1. Zn2GaTaN4 (I-4), interstitial N: ML-HSE (remark: further charges may be stable) charge-state transition level (-/0) referenced to the VBM 2.53 eV
2. hexagonal CuInO<sub>2</sub> (P6<sub>3</sub>/mmc), As substitutional on O: ML-HSE (remark: further charges may be stable) charge-state transition level (-/0) referenced to the VBM 1.02 eV
3. Ru3SeS5 (P212121), Se on Ru's site: ML-HSE (remark: further charges may be stable) charge-state transition level (-/0) referenced to the VBM 1.28 eV
4. cubic Ga<sub>3</sub>YAs<sub>4</sub> (P-43m), Mg substitutional on Y: ML-r²SCAN with HSE06 band edges (remark: further charges may be stable) charge-state transition level (-/0) referenced to the VBM 0.08 eV